- monoclinic Ca1 F5 Y1 (P21/c): ML-r2SCAN+U incompressibility 86 GPa
- largely disordered Hf3Ni on amorphous HfO2: ML-DFT-r2SCAN (remark: a learned potential made the glass) unrelaxed W_sep 4.1 J m-2
- trigonal S6 Sc1 Si2 Tl3 (P-31c), temperature: 300: ML-r2SCAN+rVV10 isotopically pure average lattice thermal conductivity at room temperature (r2SCAN, BTE) 0.7 W m⁻¹ K⁻¹
- cubic Co1 Pd1 Sc1 Sn1 (F-43m), (110) face: ML-r2SCAN+rVV10 work function φ 4.1 eV
- bilayer ThLaTe6: ML-r2SCAN+rVV10 (remark: this method failed a lab check) interlayer separation energy 0.36 J m-2
- Al0.8125Ga0.1875As0.375Sb0.625/In0.6875Ga0.3125As on AlAs0.1875Sb0.8125(110): ML-HSE06+SOC (remark: this method failed a lab check) ΔEc (In0.6875Ga0.3125As relative to Al0.8125Ga0.1875As0.375Sb0.625) -1.3 eV
- monoclinic Ag2 O9 Ti4 (C2/m), Nb substitutional on Ti: ML-r2SCAN with HSE06 band edges (remark: further charges may be stable) (0/+) CTL above the VBM 2.6 eV
- crystalline HfRuN2 on amorphous HfSiO4: ML-DFT-r2SCAN (remark: a learned potential made the glass; this method failed a lab check) WF_eff 4.4 eV
- amorphous Ge6S58Se36: ML-r2SCAN+rVV10 (remark: a learned potential made the glass) mass density ρm 2.9 g/cc
- AgAuF4(100) [I4/mcm] with a LiZnN(110) [F-43m] overlayer: ML-r2SCAN+rVV10 (remark: this method failed a lab check) work of interfacial separation 1.9 J m-2
- orthorhombic B12 Dy1 H12 Li1 O12 (C2221): ML-r2SCAN+rVV10 hole effective mass mp* 3.2 m₀
- W (Im-3m), dilute P solute: ML-DFT-r2SCAN solution energy relative to the elemental solute 1.4 eV
- hexagonal Mn1 Si1 Ti1 (P-62m): ML-DFT-r2SCAN orientation-averaged linear expansion coefficient α(300 K) 9 ×10⁻⁶ K⁻¹
- orthorhombic B2 Ni2 Zr1 (Cmc21), (010) face: ML-DFT-r2SCAN surface energy 2.6 J m-2
- monoclinic As2 Co1 Mn1 O7 (C2), neutral O monovacancy, O-rich limit: ML-r2SCAN+U formation energy E_f 2.1 eV
- a-Sb48Se35Te11Ga6: an ML model of a learned potential ρ_mass 5.6 g/cc
- monoclinic La1 O2 Sb2 Sc1 Zn2 (C2/m): ML-DFT-r2SCAN (remark: without LO-TO splitting) highest phonon wavenumber at q = 0 (without LO–TO splitting) 479 cm-1
- tetragonal La2 Ni1 Pt4 Sb3 (P-4m2): ML-DFT-r2SCAN predicted E_gap 0.0 eV
- orthorhombic Ag3 Hf2 Si6 Sm1 (Cmcm): ML-DFT-r2SCAN incompressibility 117 GPa
- CaSnO3/K0.5Ag0.5Ta0.25Nb0.75O3 heterojunction on a (001) K0.5Na0.5TaO3 substrate: an ML model of a dielectric-dependent hybrid+SOC (remark: this method failed a lab check) ΔEv (CaSnO3 relative to K0.5Ag0.5Ta0.25Nb0.75O3) -1.1 eV
- tetragonal Au2 Mg1 Pd1 (I-4m2): ML-DFT-r2SCAN modulus of elasticity in shear 42 GPa
- C4N4S3 (Pbcn): ML-r2SCAN+rVV10 hole effective mass mp* 5 m₀
- monoclinic Ag1 P1 Pt6 (C2/m): ML-DFT-r2SCAN modulus of elasticity in shear 51 GPa
- Fd-3m ZnAl2O4(100) on Pnnm FeAs2(101), fit 2: ML-r2SCAN+rVV10 (remark: this method failed a lab check) work of interfacial separation 1.8 J m-2